Crystal, Theory, Remark, Electron barrier from the first layer into the second [eV]
Ga0.9375In0.0625As/In0.625Al0.3125Ga0.0625As0.6875P0.3125 heterojunction on InP(001), ML-HSE06 + SOC, this method failed a lab check, 0.24
In0.3125Ga0.6875Sb/In0.6875Al0.0625Ga0.25As0.6875Sb0.3125 on AlAs0.1875Sb0.8125(110), ML-HSE06 + SOC, this method failed a lab check, -0.63
AlSb0.5P0.5/Al0.625In0.375As heterojunction on InP(001), ML-HSE06 + SOC, this method failed a lab check, 0.05
GaAs0.9375Sb0.0625/GaAs0.875P0.125 on GaAs(001), ML-HSE06 + SOC, this method failed a lab check, 0.12
InP0.25As0.75/In0.5Ga0.5P0.5Sb0.5 heterojunction on In0.25Al0.75As(001), ML-HSE06 + SOC, this method failed a lab check, 0.65
Ge0.21875Si0.78125/Si heterojunction on Si0.28125Ge0.71875(001), ML-HSE06 + SOC, this method failed a lab check, -0.17
Ge0.59375Si0.40625/MgS heterojunction on GaAs(001), ML-HSE06 + SOC, this method failed a lab check, 0.53
In0.0625Al0.8125Ga0.125As0.9375Sb0.0625/Al0.8125Ga0.1875As0.25P0.75 heterojunction on GaAs(001), ML-HSE06 + SOC, this method failed a lab check, -0.32